At the ML-r2SCAN+rVV10 level, R-3m KPrS2 (10-14) with an I-42d AgGaS2 (101) overlayer (remark: this method failed a lab check) shows a work of separation of 0.64 J/m². According to ML-r2SCAN+rVV10, Cmcm Nb2B3 (010) with a Pm-3m TiRu (100) overlayer (remark: this method failed a lab check) has a work of separation of 5.81 J/m². At the ML-r2SCAN+rVV10 level, Pnma BaH2 (011) with a Fm-3m ThO2 (111) overlayer (remark: this method failed a lab check) shows a work of separation of 0.89 J/m². According to ML-r2SCAN+rVV10, Fm-3m KH(100) on C2/m Ga2O3(100) (remark: this method failed a lab check) has a work of separation of 0.76 J/m². At the ML-r2SCAN+rVV10 level, Cmc21 Si2N2O (100) with an I-43d Sc4C3 (100) overlayer, coincidence cell 2 (remark: this method failed a lab check) shows a work of separation of 3.31 J/m². At the ML-r2SCAN+rVV10 level, P-4m2 HgCdTe2(112) [zincblende (110)] on P63/mmc MoS2(0001) (remark: this method failed a lab check) shows a work of separation of 0.21 J/m². At the ML-r2SCAN+rVV10 level, P-3m1 La2O2Se(01-11) on Fd-3m MgIn2O4(110) (remark: this method failed a lab check) shows a work of separation of 1.18 J/m². At the ML-r2SCAN+rVV10 level, I41md NbAs (001) with a P63mc MoN (11-20) overlayer (remark: this method failed a lab check) shows a work of separation of 4.46 J/m². At the ML-r2SCAN+rVV10 level, Cmcm Sr3Sn2O7 (100) with a Pm-3m SrMg (100) overlayer (remark: this method failed a lab check) shows a work of separation of 1.25 J/m². According to ML-r2SCAN+rVV10, P63/mmc CuAlO2 (10-10) with a P-3m1 La2O3 (0001) overlayer (remark: this method failed a lab check) has a work of separation of 0.99 J/m². According to ML-r2SCAN+rVV10, Fm-3m Cu (110) with a Fd-3m YNi2 (111) overlayer, coincidence cell 2 (remark: this method failed a lab check) has a work of separation of 3.39 J/m². According to ML-r2SCAN+rVV10, Fm-3m CaF2 (110) with a P4/mmm TiAlN2 (001) [rock salt (100)] overlayer (remark: this method failed a lab check) has a work of separation of 0.97 J/m². According to ML-r2SCAN+rVV10, Fm-3m CaTe (100) with an I4/mcm CsN3 (110) overlayer (remark: this method failed a lab check) has a work of separation of 0.23 J/m². At the ML-r2SCAN+rVV10 level, Fd-3m Si (100) with a P-4m2 InGaSb2 (112) [zincblende (110)] overlayer (remark: this method failed a lab check) shows a work of separation of 1.50 J/m². According to ML-r2SCAN+rVV10, F-43m GaP (110) with a R-3c AlF3 (10-14) overlayer (remark: this method failed a lab check) has a work of separation of 0.66 J/m². According to ML-r2SCAN+rVV10, F-43m ZnSe(110) on Pm-3m K3AuO(100), fit 2 (remark: this method failed a lab check) has a work of separation of 0.57 J/m².